Surrogate-model predictions for known or invented materials (not calculations)

## Rh with N in solid solution (900 K)
ML-r2SCAN meta-GGA results
segregation free energy at grain boundaries (ΔF_seg): -0.84 eV

## Ag with Tc in solid solution (600 K)
ML-r2SCAN meta-GGA results
segregation free energy at grain boundaries (ΔF_seg): -0.04 eV

## Mo with Ba in solid solution (550 K)
ML-r2SCAN meta-GGA results
segregation free energy at grain boundaries (ΔF_seg): -2.55 eV

## Ta with In in solid solution (800 K)
ML-r2SCAN meta-GGA results
segregation free energy at grain boundaries (ΔF_seg): -0.35 eV

## Cu with Rh in solid solution (700 K)
ML-r2SCAN meta-GGA results
segregation free energy at grain boundaries (ΔF_seg): -0.13 eV

## Ag with Ga in solid solution (550 K)
ML-r2SCAN meta-GGA results
segregation free energy at grain boundaries (ΔF_seg): -0.19 eV

## Rh with Sb in solid solution (550 K)
ML-r2SCAN meta-GGA results
segregation free energy at grain boundaries (ΔF_seg): -0.68 eV

## Co with Bi in solid solution (650 K)
ML-r2SCAN meta-GGA results
segregation free energy at grain boundaries (ΔF_seg): -1.06 eV

## Ru with Tc in solid solution (400 K)
ML-r2SCAN meta-GGA results
segregation free energy at grain boundaries (ΔF_seg): -0.10 eV

## O in Cu at 550 K
ML-r2SCAN meta-GGA results
segregation free energy at grain boundaries (ΔF_seg): -0.85 eV

## Cr in Ta at 600 K
ML-r2SCAN meta-GGA results
segregation free energy at grain boundaries (ΔF_seg): -0.62 eV

## Co with H in solid solution (650 K)
ML-r2SCAN meta-GGA results
segregation free energy at grain boundaries (ΔF_seg): -0.21 eV